Formula	Space group	Case	Functional	Remark	Ionization potential [eV]
monoclinic Ta$_{7}$PbO$_{19}$	P2	(010) surface plane, from the bulk band edges	ML-r²SCAN	-	7.31
tetragonal Cu$_{2}$KAsSe$_{4}$	I$\bar{4}$2m	(102) surface plane, from the bulk band edges	ML-HSE	-	5.17
monoclinic Pb$_{2}$As$_{3}$O$_{6}$Br	P2$_{1}$/m	(10$\bar{2}$) surface plane, from the bulk band edges	ML-HSE	-	6.48
triclinic Cr$_{2}$V$_{2}$Na$_{10}$N$_{2}$O$_{13}$	P$\bar{1}$	(110) surface plane, from the bulk band edges	ML-HSE	-	5.46
orthorhombic Ti$_{3}$Zr$_{2}$Li$_{2}$TeO$_{14}$	Cmm2	(010) surface plane, from the bulk band edges	ML-r²SCAN	-	7.38
trigonal Sr$_{2}$PtBa$_{6}$O$_{12}$Cl$_{2}$	P$\bar{3}$m1	(01$\bar{1}$1) surface plane, from the bulk band edges	ML-HSE	-	4.28
TiNiPb	F-43m	(210) surface, from the bulk band edges	ML-r²SCAN	-	4.29
orthorhombic MnSc$_{2}$O$_{4}$	Ama2	(010) surface plane, from the bulk band edges	ML-HSE	-	5.34
monoclinic CuCaF$_{4}$	P2	(021) surface plane, from the bulk band edges	ML-r²SCAN	-	6.87
rhombohedral VRb$_{3}$O$_{3}$Se	R3c	(32$\bar{5}$1) surface plane, from the bulk band edges	ML-HSE	-	4.96
Cs2ZnSiO4 (110) surface	Cmc21	from the bulk band edges	ML-r²SCAN	-	3.75
C10H18CdN4O8	C2/m	(100) surface, from the bulk band edges	ML-r2SCAN+rVV10	-	5.93
orthorhombic CuGdRaS$_{3}$	Cmcm	(112) surface plane, from the bulk band edges	ML-HSE	-	4.73
orthorhombic YSmS$_{3}$	Pnma	(100) surface plane, from the bulk band edges	ML-HSE	4f levels left out	6.36
Ag8InGa7Se8S8	P1	(-121) surface, from the bulk band edges	ML-HSE	-	6.25
triclinic ZnCa$_{2}$Na$_{6}$Ge$_{3}$S$_{12}$	P1	(101) surface plane, from the bulk band edges	ML-r²SCAN	-	5.47